Predictions of a model fitted to DFT for known or invented materials (not calculations):

LaIn3Bi2Se9 in I213 / ML-r²SCAN+rVV10 and r²SCAN / hole polaron binding: 36 meV
MgBSeN in Pca21 / ML-r²SCAN / hole polaron binding: 78 meV
Ac2Hg3O6 in C2/m / ML-r²SCAN / hole polaron binding: 162 meV
KTa₄N₇ in Pnma, #62 / ML-r²SCAN / hole polaron binding: 135 meV
RbDyS2 in R-3m / ML-r²SCAN+rVV10 and r²SCAN / hole polaron binding: 81 meV
NdHo3S6 in P21/m / ML-r²SCAN / hole polaron binding: 62 meV
Cs₂CaGeO₄ in I4̄2m, #121 / ML-r²SCAN / hole polaron binding: 298 meV
ordered SrTe₀.₂Se₀.₈ in I4/m, #87 / ML-r²SCAN+rVV10 and r²SCAN / hole polaron binding: 53 meV